README: all listed values are machine-learned estimates of what the stated method would give and should not be cited as calculations or measurements. Some random noise has been added.

The estimated r²SCAN interfacial segregation energy (energy at the preferred interface site, taking the semiconductor interior as zero) for an interstitial Pd atom at the PdCoO2 (delafossite)/Si(111) interface (remark: an idealized interface) is -1.0 eV.
Modelling Al-ended 211 MAX-type V2AlC(0001) covered first with 0.56 ML of Mn and then with Co(0001) (remark: this method has passed no lab check, and failed one on pairs that react) with estimated r2SCAN+rVV10, one finds that the work of separation (relaxed, with the impurity staying on whichever surface gives the lower energy) is about 3.26 J/m2.
The estimated HSE result for the pairing energy (isolated defects minus complex) for neutral defects of the complex formed by lithium replacing aluminum and a manganese interstitial defect in zinc-blende AlAs is 2.6 eV.
If you need the best-site segregation energy (interface minus semiconductor interior) for N on the Si sublattice at the buried interface of Tl-covered Si(001) (remark: an idealized interface), estimated r²SCAN gives about -1.47 eV.
Next is Ta5Si3 on SiGe(001) with Al on a host lattice site at the interface (remark: an idealized interface), where estimated r²SCAN puts the segregation energy per dopant atom at -0.8 eV.
With estimated HSE, the association energy (positive means attraction) for neutral defects for the Mg_Si–Hᵢ center in zinc-blende Si₀.₅Ge₀.₅ (F4̄3m, no. 216, ordered arrangement of the alloy atoms) is 1.88 eV.
Estimated incremental interstitial binding energy for one W atom in an interstitial position trapped by a cluster of four S substituted next to a vacancy in germanium (remark: all defects neutral) (estimated HSE): 2.3 eV.
Estimated r²SCAN puts the segregation energy (best interface site versus semiconductor bulk, negative values favour pile-up) for interstitial vanadium sitting between the HfZn2 (relaxed from COD 7221109) film and the Si(110) surface (remark: an idealized interface) at -3.41 eV.
For reference, the estimated r²SCAN segregation energy per dopant atom for Al on the Si sublattice at the interface between YZn and Si(110) (remark: an idealized interface) is -1.6 eV.
For Te occupying one Ge site at the junction of Hf3Si2 and Ge(111) (remark: an idealized interface), we find the estimated r²SCAN interface segregation energy (referenced to the dopant inside the semiconductor, negative if the best interface site attracts it) to be -2.6 eV.
This section concerns an interstitial Mn atom complexed with an interstitial H atom in diamond cubic Si (Fd-3m), whose binding energy (positive if they attract) (between neutral defects) in estimated HSE is about 1.7 eV.
In the estimated r²SCAN description of andalusite-type Al2SiO5(001) coated with Ru(0001), with 1.2e15 atoms/cm² of F at the boundary (remark: not checked against measurements), the relaxed separation work is 0.64 J/m2.
